Estimates, from a fitted model

# ML-estimated Debye temperature [K]; ML-estimated bulk modulus [gigapascals]; ML-estimated Young modulus [GPa]; ML-estimated melting point [kelvins]
LuCuSe₂: 216, 61, 74, 1500
Mg₃Ga₂Ge₃O₁₂: 591, 155, 200, 1800
Li₂SiAsO₅: 592, 81, 130, 1300
Ti₄.₅Cr₀.₅Sn₂Al: 372, 120, 160, 1700
MgRh2Bi: 245, 137, 130, 1500
MnBPd: 399, 154, 190, 1500
Ga12CoSm2: 301, 81, 110, 960
YbCu4Pb: 227, 96, 90, 1200